# Approximate values from a learned model for materials that may not exist

ML-r2SCAN+rVV10 run on Rb2NaInSb2 (Ibam) finished: hole effective mass m_p* = 1.00 m0
ML-r2SCAN run on Tl₄Ti₂(PO₄)Cl₉ (No. 14) finished: hole effective mass m_p* = 2.53 m0